Estimated by a model fitted to DFT

At the estimated HSE06 level, Mn on Al's site next to interstitial O in wurtzite AlN shows a binding energy of the +1 complex of 0.66 eV. At the surrogate r2SCAN level, Zr_Ca + V_Ca complex in charge state 0 in CaF2 in Fm-3m (fluorite-type) shows a hopping barrier for long-range diffusion of 2.95 eV. At the surrogate r2SCAN level, P substituting Al and migrating via a Al vacancy in the -1 charge state in Al2O3 in C2/m (θ-phase) shows a migration barrier of 3.45 eV. According to estimated HSE06, Hf(C) diffusing via V(C) with charge -2 in SiC in P63mc (4H) has a long-range migration barrier of 4.39 eV. According to estimated HSE06, Ge on Si's site next to Te on N's site in beta-Si3N4 in P63/m has a binding energy (positive if they attract) (Ge_Si(-2) + Te_N(0) → Ge_Si–Te_N(-2)) of 1.66 eV. According to ML-estimated r2SCAN, vacancy-mediated Cu_C (V_C partner) carrying total charge +1 in C in Fd-3m (diamond-cubic) has a long-range migration barrier of 7.01 eV. According to surrogate HSE06, the Ga_Sn-Be_i pair in rutile SnO2 has a binding energy (positive if they attract) (between neutral defects) of 3.57 eV. According to estimated hybrid DFT (HSE06), interstitial vanadium diffusion in zinc-blende InP (singly positive) has a migration barrier of 1.01 eV. According to ML-predicted HSE06, a nearest-neighbor pair of interstitial Cu and a V_O vacancy in monoclinic HfO2 has a binding energy (positive if they attract) (Fermi level at the host's own trapped hole's level) of -1.09 eV. At the ML-predicted r2SCAN level, Sb atom at an interstitial site in the +1 charge state in SnO (tetragonal) shows a migration barrier of 0.81 eV. According to ML-HSE06, a complex of an extra, interstitial F atom and a Li interstitial in wurtzite GaN in P63mc has a binding energy with pair and constituents neutral of 3.43 eV. According to ML-estimated HSE06, scandium substituting for zirconium next to a Cl_i interstitial in monoclinic ZrO2 has a neutral-state association energy of 2.43 eV.